Estimates only: a machine-learned model predicted what each named method would give, and no value below is a calculation or measurement. Some random noise has been added.

In this work, the solute segregation energy (energy with the dopant at its preferred interface site less that with it in the semiconductor) for an extra Ag atom between lattice sites in the interfacial region of a-Y₀.₆B₀.₄O₁.₅/Si(001) (remark: an idealized interface; a learned potential made the glass) at the surrogate r2SCAN level is about -0.8 eV.
Evaluating the binding energy of the complex (> 0 is attractive) for neutral defects for an Ag_Ga-Ru_Ga pair in wurtzite GaN with surrogate HSE06 gives 1.2 eV.
Applied to Bi on Ga's site next to interstitial O in wurtzite GaN (P63mc), surrogate HSE06 gives the pairing energy (energy released on pairing) for neutral defects as 2.4 eV.
The short answer is that the surrogate HSE06 trap binding energy (last interstitial only, all species neutral, positive if trapped) for the complex formed when an extra B atom between lattice sites joins the Be4V cluster in Si (elemental silicon) is 3.98 eV.
Going by surrogate r2SCAN, the relaxed work of separation (cost per unit area of detaching the film, with the impurity on the more favourable face) for the Zn(0001)/Ti-terminated Ti₅Si₃(101̄1) interface with 9.8e14 atoms/cm² of O (remark: not checked against measurements) should be about 0.49 J/m2.
For reference, the surrogate r2SCAN segregation energy per dopant atom for the Cr interstitial at the interface of SiGe(001) with an overlayer of a-Si₀.₆Ca₀.₄O₁.₁₆N₀.₂₉ (remark: an idealized interface; a learned potential made the glass) is -1.13 eV.
We consider a Br-on-Si substitution neighboring C in an interstitial position (Br_{Si}–C_{i}) in zinc-blende Si0.5Ge0.5 (alloy with ordered site occupancy), for which the surrogate HSE06 binding energy (positive if they attract) (between neutral defects) is 1.6 eV.
This section concerns F on Se's site next to Re on Zn's site in zinc-blende ZnSe (F-43m), whose Eb for neutral defects (energy released on pairing) in surrogate HSE06 is about 0.0 eV.
The surrogate HSE06 prediction for the binding energy Eb for neutral defects (positive if bound) of As on In's site next to interstitial Na in bixbyite In2O3 (Ia-3) is about 0.5 eV.
Next is the Ag_Ga–Cl_As complex in zinc-blende GaAs (F4̄3m), where surrogate HSE06 puts the E_bind (neutral defects, positive means attraction) at about 2.0 eV.
This section concerns B on Ga's site next to interstitial Zn in zinc-blende GaSb (F-43m), whose binding energy (positive if they attract) (between neutral defects) in surrogate HSE06 is 0.76 eV.
Surrogate HSE06 predicts the E_bind (energy released on pairing) for neutral defects for a defect pair of a vacant La site and a Sc-for-La substitution in rhombohedral perovskite LaAlO3 to be 0.0 eV.
Our surrogate HSE06 estimate of the complex binding energy (energy released on pairing) for neutral pair from neutral constituents for the Pd–W complex (Pd(i)–W(i)) in diamond-cubic germanium is 0.9 eV.
This section concerns an extra F atom between lattice sites at the interface that SiGe(110) forms with Ti₃Rh₅ (remark: an idealized interface), whose interface segregation energy (referenced to the dopant inside the semiconductor, negative if the best interface site attracts it) in surrogate r2SCAN is about -1.0 eV.
For the segregation energy (final minus initial energy as the dopant leaves the semiconductor interior for the best interface site) for a single C atom replacing Ge at the interface between Ni₃Si and Ge(111) (remark: an idealized interface), the surrogate r2SCAN value is -0.9 eV.
According to surrogate HSE06, the association energy (> 0 is attractive) for neutral defects for the Zr–H complex (Zr<sub>i</sub>–H<sub>i</sub>) in diamond-cubic germanium (Fd-3m, No. 227) equals 1.5 eV.
Within surrogate HSE06, the binding energy (positive if they attract) (between neutral defects) for an Al_i-Ag_i pair in rutile stannic oxide (P4_2/mnm) comes to -0.03 eV.
